Approximate values: calculated results with some random noise added.

For reference, the approximate r2SCAN with hybrid band edges electron barrier height for the amorphous Zr0.9Ba0.1O1.9–4H-SiC interface (remark: a learned potential made the glass; this method failed a lab check: barrier for electrons) is about 0.35 eV.
Here the segregation energy from bulk GaN for substitutional Se on the N site at the AlN/GaN(0001) interface (2.85·10¹⁴ at./cm²) is given by approximate r2SCAN as 0.02 eV.
Approximate r2SCAN puts the highest solute-jump saddle-point energy Esp for In migration by the vacancy mechanism in Ti (P63/mmc, hcp, on Ti's site, paired with a vacancy of Ti) at about 0.40 eV.
Approximate r2SCAN+rVV10 puts the W_sep for the NiSi2(110)/monoclinic Al2O3(100) interface (remark: this method failed a lab check: work of separation) at 0.2 J/m^2.
Result for substitutional N on the As site at the AlAs/GaAs(001) interface (1.56·10¹⁴ at./cm²), approximate r2SCAN level, energy for As-site substitution in the GaAs interior with respect to the main interfacial site: 1.21 eV.
For a system consisting of Ni with Te in solid solution (800 K), the approximate r2SCAN minimum segregation energy is -1.16 eV.
Note that the approximate HSE06 E_mig for 3D diffusion for Mg migration by the interstitial mechanism in SnO (P4/nmm, tetragonal, charge +2) (remark: r2SCAN's barrier changed by +0.50 eV from the smaller supercell to the larger, so it may not be converged in the cell's size) is about 1.43 eV.
The approximate HSE06 functional places the metastable (+2/+1) level relative to the valence band maximum for a cadmium–tellurium divacancy (VCd–VTe) in CdTe (cadmium telluride) at 0.22 eV.
For O as an interstitial at the interface of Ge on Si0.25Ge0.75(001) (1.59×10¹⁴ per cm²) (remark: the alloy is an ordered stand-in), the band offset shift (Ge − Si0.25Ge0.75) at the approximate HSE06 level of theory is -0.07 eV.
With exchange and correlation described by approximate r2SCAN, the metastable (-2/-3) level relative to the valence band maximum for a pair made of a Zn-on-In substitution and a missing In atom (ZnIn–VIn) in InP (indium(III) phosphide) (remark: Zn_In–v_In can rearrange into a lower defect) is about 0.2 eV.
